Migration of the oxygen interstitial in tetragonal O4PbTi [#119] (path: the easiest) was studied in ML-HSE06 on a learned potential's paths, where its migration barrier equals 1.27 eV. Ta migration by the vacancy mechanism in Cs3Bi2Ta3O12 [P21/m] (charge: 2, path: the easiest) was studied in ML-r²SCAN on a learned potential's paths, where its migration barrier equals 2.62 eV.